Approximate values from a learned model for real and hypothetical materials.

monoclinic Y3Ti4Ni9Au2 [C2] / ML-r²SCAN / ρλ product along the best axis 18.1 ×10⁻¹⁶ Ω m²
FeIr [C2/m] / ML-r²SCAN / ρλ product along the best axis 9.3 ×10⁻¹⁶ Ω m²
tetragonal ScZnZr [P4/nmm] / ML-r²SCAN / ρλ product along the best axis 13.6 ×10⁻¹⁶ Ω m²
tetragonal Ce4Y4GaTe4P3 [P-4m2] / ML-r²SCAN / ρλ product along the best axis 34.1 ×10⁻¹⁶ Ω m²
orthorhombic Zn2In5Sn8Pd5 [Pma2] / ML-r²SCAN / ρλ product along the best axis 13.8 ×10⁻¹⁶ Ω m²
monoclinic Ni4PdCu [P2/m] / ML-r²SCAN+rVV10 / ρλ product along the best axis 6.50 ×10⁻¹⁶ Ω m²
monoclinic IrAu2Pt2 [C2/m] / ML-r²SCAN / ρλ product along the best axis 8.9 ×10⁻¹⁶ Ω m²
AgGaSe2 [R3m] / ML-r²SCAN+rVV10 / ρλ product along the best axis 93 ×10⁻¹⁶ Ω m²
hexagonal TaGaNiPd3Rh [P-6m2] / ML-r²SCAN / ρλ product along the best axis 17.5 ×10⁻¹⁶ Ω m²
Sr4Fe31Si2P9 [C2/m] / ML-r²SCAN / ρλ product along the best axis 22.6 ×10⁻¹⁶ Ω m²
orthorhombic ZrIrLu4 [Pbam] / ML-r²SCAN / ρλ product along the best axis 18.8 ×10⁻¹⁶ Ω m²
Cs3Pd2Fe4 [C2/m] / ML-r²SCAN / ρλ product along the best axis 25.4 ×10⁻¹⁶ Ω m²
ScRh2Ga4 [I4/mmm] / ML-r²SCAN / ρλ product along the best axis 13.4 ×10⁻¹⁶ Ω m²
orthorhombic Rh5GaGe2 [Pbam] / ML-r²SCAN / ρλ product along the best axis 16.2 ×10⁻¹⁶ Ω m²
tetragonal Hf3Al18Fe3MoW3 [P4/mmm] / ML-r²SCAN / ρλ product along the best axis 28.5 ×10⁻¹⁶ Ω m²
orthorhombic Ca20Er3ScZn6Cu18 [Immm] / ML-r²SCAN / ρλ product along the best axis 17.2 ×10⁻¹⁶ Ω m²
orthorhombic FeRuSi2 [Pmma] / ML-r²SCAN / ρλ product along the best axis 18.8 ×10⁻¹⁶ Ω m²
tetragonal Pt4Pd3In [I4/mmm] / ML-r²SCAN / ρλ product along the best axis 8.5 ×10⁻¹⁶ Ω m²
orthorhombic Ba4AgSn3 [Pmm2] / ML-r²SCAN / ρλ product along the best axis 34.1 ×10⁻¹⁶ Ω m²
LaRhAgSn2 [P4/nmm] / ML-r²SCAN / ρλ product along the best axis 13.2 ×10⁻¹⁶ Ω m²
orthorhombic Hf8Co3Ag [C222] / ML-r²SCAN / ρλ product along the best axis 19.3 ×10⁻¹⁶ Ω m²
rhombohedral Sn2CrBa3 [R-3m] / ML-r²SCAN / ρλ product along the best axis 60.9 ×10⁻¹⁶ Ω m²
hexagonal YCuZn [P-62m] / ML-r²SCAN / ρλ product along the best axis 8.1 ×10⁻¹⁶ Ω m²
orthorhombic HoScNi [Pnma] / ML-r²SCAN / ρλ product along the best axis 15.5 ×10⁻¹⁶ Ω m²
monoclinic Au8InGe2 [C2/m] / ML-r²SCAN / ρλ product along the best axis 13.9 ×10⁻¹⁶ Ω m²
Y2NiB3 [Pmmm] / ML-r²SCAN / ρλ product along the best axis 11.8 ×10⁻¹⁶ Ω m²
rhombohedral Ti2Ru3Ni [R-3m] / ML-r²SCAN / ρλ product along the best axis 10.0 ×10⁻¹⁶ Ω m²
monoclinic Sc3Cu2Al4 [C2/m] / ML-r²SCAN / ρλ product along the best axis 13.4 ×10⁻¹⁶ Ω m²
orthorhombic Fe3Ag [Cmcm] / ML-r²SCAN / ρλ product along the best axis 9.2 ×10⁻¹⁶ Ω m²
rhombohedral La2AsSe [R-3m] / ML-r²SCAN / ρλ product along the best axis 19.4 ×10⁻¹⁶ Ω m²
tetragonal YMgNb2Sb2 [I4mm] / ML-r²SCAN / ρλ product along the best axis 20.0 ×10⁻¹⁶ Ω m²
RhAl6Si2 [P-62m] / ML-r²SCAN / ρλ product along the best axis 10.7 ×10⁻¹⁶ Ω m²